Estimates, from a fitted model

# ML-estimated band gap [eV]; ML-estimated total thermal conductivity [W/mK]; ML-estimated Debye temperature θ_D [K]; ML-estimated bulk modulus B [GPa]
CeTlS$_2$ (cerium thallium sulfide) (P2$_1$/c) 1.88, 1.13, 201, 42
BaGd2MnO5 2.79, 1.73, 340, 120
Ga$_2$MgGeSe$_6$ 2.50, 1.18, 228, 38
InHgSbTe 0.14, 1.39, 160, 44
Ca$_{0.45}$Cd$_{0.55}$O (calcium cadmium oxide) 3.37, 5.4, 429, 130
SrSn0.7Al0.3O3 4.31, 3.44, 520, 170
CBr$_3$ 3.72, 1.53, 126, 9
Cd0.2Ga0.8Sb0.75Te0.25 0.78, 4.78, 235, 54
AgAsF6 5.04, 1.07, 177, 19
Te1.9MoC0.1 0.49, 6.5, 180, 39
La$_6$MgSn$_2$S$_{5.6}$Se$_{8.4}$ 1.93, 0.76, 239, 52
MgZn$_2$S$_3$ (magnesium zinc sulfide) 4.05, 5.7, 342, 69
NbO5V0.08As0.92 3.30, 3.95, 442, 61
In8Se7.5Te7.5 (C2/c) 1.20, 0.79, 167, 26
SrZnTeF 2.29, 1.64, 222, 49
CsTl$_{0.9}$Cl$_{2.1}$I$_{0.9}$ 2.36, 0.329, 112, 13
Rb2Ti0.94Cr0.06Cu2S4 2.01, 1.20, 255, 34
Co$_{0.4}$Fe$_{0.6}$N (cobalt iron nitride) 0.54, 22.7, 487, 190
Mg$_2$AsO$_6$ (P2$_1$/c) 5.31, 5.2, 509, 80
Mn$_2$Br$_2$S 3.74, 1.85, 191, 26
Ge0.59Sn0.41Se 0.96, 0.90, 198, 36
Cd$_{0.02}$In$_{0.98}$Te$_{0.01}$As$_{0.99}$ 0.50, 11.7, 239, 58
NaPrS$_2$ (sodium praseodymium sulfide) 3.33, 2.54, 294, 44
Cs2HgSnO4 3.03, 1.29, 177, 43